A fitted model's guesses for possibly hypothetical materials (not first-principles results).

ML-RPBE run on Ca5Ga3 in I4/mcm, (111) surface finished: N adsorption energy (RPBE) = -1.04 eV
an ML model of the study of adsorption in HSE06+D4 (starting from r2SCAN's structures) run on Mn2Co9Si6C in R3, (01-15) surface finished: H* adsorption energy ΔE_ads (hybrid DFT, HSE06+D4) = -0.85 eV
ML-RPBE run on SrNi5Al2(001) surface in I4/mmm finished: S adsorption energy (RPBE) = -2.22 eV
ML-RPBE run on MgRhCuSn(110) surface in F-43m finished: *CO adsorption energy ΔE from RPBE = -1.18 eV
ML-RPBE run on Sc4Ni2PtAu(0001) surface in R-3m finished: H adsorption energy (RPBE) = -0.48 eV
ML-DFT-r2SCAN run on Be5Fe2Co5Ge8(0001) surface in P-3 finished: ΔE_F* (r2SCAN) = -1.13 eV
ML-RPBE run on Nb2VN3(10-10) surface in P6_3/mmc finished: H adsorption energy (RPBE) = -0.67 eV
an ML model of the study of adsorption in HSE06 (starting from r2SCAN's structures) run on Ba2Pd8As(001) surface in Amm2 finished: ΔE_N* (HSE06) = 0.69 eV
ML-RPBE run on Ni2CoIn in P4/mmm, (102) surface finished: O adsorption energy (RPBE) = 0.18 eV
ML-RPBE run on Co18Ag14IrAu11(0001) surface in R-3m finished: *CO adsorption energy ΔE from RPBE = -0.41 eV
ML-DFT-r2SCAN run on V4SiSb3(10-10) surface in P6_3/mmc finished: ΔE_H* (r2SCAN) = -0.68 eV
ML-RPBE run on CeScFe2Co2(001) surface in Pm finished: S adsorption energy (RPBE) = -2.95 eV